ML-DFT (r2SCAN) gives SiO2/HfO2 (amorphous, oxide dipole layer with In/Sn = 75/25) (remark: a learned potential made the glass; this method failed a lab check; the HfO2 is largely crystalline) a Vt shift of -0.126 V. ML-DFT (r2SCAN) gives SiO2/HfO2 (amorphous, oxide dipole layer with Na/Ga = 75/25) (remark: a learned potential made the glass; this method failed a lab check; the HfO2 is largely crystalline) a Vt shift of -1.212 V. ML-DFT (r2SCAN) predicts that SiO2/HfO2 (amorphous, oxide dipole layer with In/Ti = 50/50) (remark: a learned potential made the glass; this method failed a lab check; the HfO2 is largely crystalline) has a Vt shift of -0.092 V. ML-DFT (r2SCAN) gives SiO2/HfO2 (amorphous, oxide dipole layer with Tc/P = 50/50) (remark: a learned potential made the glass; this method failed a lab check; the HfO2 is largely crystalline) a Vt shift of -0.333 V. ML-DFT (r2SCAN) gives SiO2/HfO2 (amorphous, oxide dipole layer with Lu/Rb = 50/50) (remark: a learned potential made the glass; this method failed a lab check; the HfO2 is largely crystalline) a Vt shift of -1.133 V. ML-DFT (r2SCAN) gives amorphous SiO2/HfO2 with an oxide layer of 75% Ce and 25% Ca (remark: a learned potential made the glass; this method failed a lab check; the HfO2 is largely crystalline) a Vt shift of -0.546 V. ML-DFT (r2SCAN) gives SiO2/HfO2 (amorphous, oxide dipole layer with Ho/Zr = 50/50) (remark: a learned potential made the glass; this method failed a lab check; the HfO2 is largely crystalline) a Vt shift of -0.209 V. ML-DFT (r2SCAN) predicts that SiO2/HfO2 (amorphous, oxide dipole layer with In/Tm = 50/50) (remark: a learned potential made the glass; this method failed a lab check; the HfO2 is largely crystalline) has a Vt shift of -0.167 V.